Estimated by a model fitted to DFT

| formula | system | theory | remark | ε(+1/0) referenced to the valence band edge [eV] |
|---|---|---|---|---|
| θ-Al2O3 | nearest-neighbour configuration of an interstitial C atom and an empty Al lattice site | surrogate HSE06 | shallow levels aren't counted | 1.61 |